# Surrogate-model predictions for materials that may not exist

When Cu3Cr2S6 (space group Pna21) is calculated with an ML model of an optimally tuned hybrid with spin-orbit coupling, the predicted electronic band gap is 0.4 eV.

We ran ML-HSE06 with spin-orbit coupling on Bi₂Se₂S (space group R-3m) and found that its predicted electronic band gap is 0.3 eV.

We ran ML-HSE06 on the calcium copper arsenide CaCu₄As₂ (space group R-3m) and found that its predicted electronic band gap is 0.0 eV.

When β-MgSO₄ is calculated with ML-HSE06, the predicted electronic band gap is 7.9 eV.

When K2Se2O7 (space group P-1) is calculated with ML-GW (G0W0 from r2SCAN), the predicted electronic band gap is 7.2 eV.

We ran ML-HSE06 on intermetallic Al₂Zn₄Cu (space group P-4) and found that its predicted electronic band gap is 0.0 eV.

We ran ML-HSE06 on Rb₇BSe₂₀ (space group Cm) and found that its predicted electronic band gap is 2.0 eV.

When C₃H₉Br₃P₂ (space group P2₁/c) is calculated with ML-HSE06, the predicted electronic band gap is 4.0 eV.